compound  theory  specific mass [g/cm^3]
a-Ga0.22Se0.78  an ML model of a learned potential  4.37
a-As0.17Se0.83  an ML model of a learned potential  4.15
amorphous aluminum silicon oxynitride (Si/(Al+Si) = 0.42, N/(N+O) = 0.08)  an ML model of a learned potential  2.66
a-Si0.33C0.16S0.51  an ML model of a learned potential  2.12